Calculated results with some random noise added

compound	space group	case	method	remark	result
β-Ga2O3	-	interstitial W atoms in charge state +6	approximate HSE06	r2SCAN's barrier changed by +0.30 eV from the smaller supercell to the larger, so it may not be converged in the cell's size; The r2SCAN search in 90 sites also met a path whose top is at only about 1.7 eV	migration barrier (along [0 1 0]) 2.35 eV
wurtzite GaN	-	complex of a single C atom replacing N and a single Fe atom replacing Ga at nearest-neighbour separation	approximate HSE06	-	binding energy (positive if they attract) (between neutral defects) 0.96 eV
alpha-quartz SiO2	P3221	first-neighbour pair formed by substitutional Zr on the Si site and C on the O sublattice	approximate HSE06	C_O–Zr_Si(-1) has rearranged away from the named sites; C_O–Zr_Si(-2) has rearranged away from the named sites	transition level above valence band (-1/-2) 4.89 eV
rhombohedral LaAlO3	-	Si_Al-Sr_La pair	approximate HSE06	-	binding energy (positive if they attract) (Fermi level at mid-gap) 0.11 eV
rutile TiO2	-	one Ga atom in place of a host Ti atom directly beside a single Ga atom replacing Ti	approximate HSE06	sensitive to the host's soft mode; Ga_Ti–Ga_Ti can rearrange into a lower defect	reaction energy gain for Ga_Ti(0) + Ga_Ti(0) → Ga_Ti–Ga_Ti(0) 0.07 eV
4H-SiC	P63mc	1NN complex of the C vacancy with Ge at a site normally held by Si	approximate HSE06	-	+1/0 thermodynamic level (from VBM) 1.68 eV
h-BN	P63/mmc	C_B substitutional defect as a nearest neighbour of the O-on-N substitution	approximate HSE06	-	binding energy (Fermi level at the conduction band's bottom) 1.53 eV
monoclinic HfO2	-	nearest-neighbour pair of the N-on-O substitution and substitutional F on the O site	approximate HSE06	-	thermodynamic 0/-1 level above the valence band 5.82 eV
C-type Y2O3	-	Hf-on-Y substitution as a nearest neighbour of one Ca atom in place of a host Y atom	approximate HSE06	-	transition level above valence band (+1/0) 0.47 eV